# Neural-network predictions for possibly hypothetical materials

When the Al1 Ge5 K1 Ni34 Zn23(001) surface in #65 is calculated with an ML model of the study of adsorption in HSE06+D4 (starting from r2SCAN's structures), the adsorption energy of H by HSE06+D4 is -0.58 eV. When the (110) surface of Nb7Te6 in P-1 is calculated with an ML model of the study of adsorption in HSE06 (starting from r2SCAN's structures), the adsorption energy of N by HSE06 is -0.67 eV. When the (112) facet of Pd₃Ge (palladium germanide) in #63 is calculated with ML-DFT (r2SCAN), the adsorption energy of CO by r2SCAN is -1.72 eV. We ran an ML model of the study of adsorption in HSE06+D4 (starting from r2SCAN's structures) on the (10-10) facet of Cu₃Ta₄S₈ (copper tantalum sulfide) in #186 and found that its adsorption energy of O by HSE06+D4 is -1.82 eV. We ran an ML model of the study of adsorption in HSE06+D4 (starting from r2SCAN's structures) on the (10-14) surface of Pd3Te4 in P63/m and found that its adsorption energy of F by HSE06+D4 is 0.57 eV. We ran ML-DFT (r2SCAN) on the (001) facet of HfMoN (hafnium molybdenum nitride) in #129 and found that its adsorption energy of OH by r2SCAN is -0.74 eV. When the (100) facet of La₆Pt₂N (lanthanum platinum nitride) in #14 is calculated with ML-RPBE, the adsorption energy of H by RPBE is -0.74 eV. We ran ML-DFT (r2SCAN) on the B1 In1 N2 Pd2 Ti3(0001) surface in #156 and found that its adsorption energy of F by r2SCAN is -0.14 eV. When the (001) surface of BeSiN2 in P-4m2 is calculated with an ML model of the study of adsorption in HSE06+D4 (starting from r2SCAN's structures), the adsorption energy of O by HSE06+D4 is 1.12 eV. When the (201) surface of Ti3AlC4 in Cmmm is calculated with ML-RPBE, the adsorption energy of N by RPBE is -0.72 eV. When the (110) surface of HfIr in Pm-3m is calculated with ML-RPBE, the adsorption energy of N by RPBE is -1.14 eV. When the (111) facet of MgB (magnesium boride) in #63 is calculated with an ML model of the study of adsorption in HSE06+D4 (starting from r2SCAN's structures), the adsorption energy of O by HSE06+D4 is -2.19 eV. We ran ML-RPBE on the (010) surface of Mg12Zn9Te2S23O8 in Cm and found that its adsorption energy of O by RPBE is 1.29 eV. We ran ML-RPBE on the (112) surface of In2AsN in P-4m2 and found that its adsorption energy of OH by RPBE is 0.13 eV. When the (100) facet of YZr₃O (yttrium zirconium oxide) in #221 is calculated with ML-DFT (r2SCAN), the adsorption energy of H by r2SCAN is -0.99 eV. When the (010) facet of RbHgAuS₂ (rubidium mercury gold sulfide) in #67 is calculated with an ML model of the study of adsorption in HSE06+D4 (starting from r2SCAN+rVV10's structures), the adsorption energy of CO by HSE06+D4 is -0.22 eV.